formula	space group	functional	result
Br8 Cs3 Fe2	C2/m, no. 12	ML-r2SCAN+U+rVV10	magnetisation 0.17 T
Ba8PdFe2	C2/m	ML-r2SCAN+rVV10	highest plasma frequency 1.4 eV